Neural-network predictions for materials that may not exist (not calculations)

We ran ML-r²SCAN+rVV10 shifted to the HSE06 gap on monoclinic C<sub>5</sub>H<sub>9</sub>NOS [P2<sub>1</sub>/c, no. 14] and found that its onset of direct absorption at 10 per μm is 5.2 eV.